lithium zirconium oxide (Li2ZrO3) [#12] was studied in ML-DFT-r2SCAN, where its electron polaron coupling constant α equals 3.2. Within ML-DFT-r2SCAN, Mg4V2O9 [P-3c1] is found to have an electron polaron coupling constant α of 5. Ba3SrSe2S6 [#2] was studied in ML-DFT-r2SCAN, where its electron polaron coupling constant α equals 2.3. Within ML-DFT-r2SCAN, NaLiCrO4 [#159] is found to have an electron polaron coupling constant α of 10. Within ML-r²SCAN+rVV10 and r²SCAN, Rb7H5C9S7N12 [#62] is found to have an electron polaron coupling constant α of 9. Within ML-r²SCAN+rVV10 and r²SCAN, BaHgSnTe3 [#11] is found to have an electron polaron coupling constant α of 1.2. Cu4Ga3AlSe8 [#1] was studied in ML-DFT-r2SCAN, where its electron polaron coupling constant α equals 0.15. Ac2SeSF2 [#164] was studied in ML-DFT-r2SCAN, where its electron polaron coupling constant α equals 2.1. Within ML-DFT-r2SCAN, Ra3In2O5Cl2 [#139] is found to have an electron polaron coupling constant α of 2.2. Within ML-DFT-r2SCAN, KLaSe2 [P1] is found to have an electron polaron coupling constant α of 2.8. CsTeSe3 [P21/c] was studied in ML-DFT-r2SCAN, where its electron polaron coupling constant α equals 1.4. K4MoO2N2 [P-1] was studied in ML-DFT-r2SCAN, where its electron polaron coupling constant α equals 3.7. zinc(II) chloride (ZnCl2) [#164] was studied in ML-r²SCAN+rVV10 and r²SCAN, where its electron polaron coupling constant α equals 2.2. CsRbTl2F4 [#10] was studied in ML-DFT-r2SCAN, where its electron polaron coupling constant α equals 5. Within ML-r²SCAN+rVV10 and r²SCAN, PtTiS4 [#10] is found to have an electron polaron coupling constant α of 0.7. Ba4AlSbO8 [#65] was studied in ML-DFT-r2SCAN, where its electron polaron coupling constant α equals 2.2.